Estimates, from a fitted model

# ML-estimated specific electrical resistance [μΩ cm]; ML-estimated volume per atom [Å³ per atom]
La₀.₈₉Fe₃.₈₄Ni₀.₁₆Sb₁₂.₀₂ = 185 22.4
Y₀.₉₂Ho₀.₀₈ = 87 32.9
B₂CuPd₅ = 17.2 12.25
Nd3Co29Ge4B10 = 99 10.99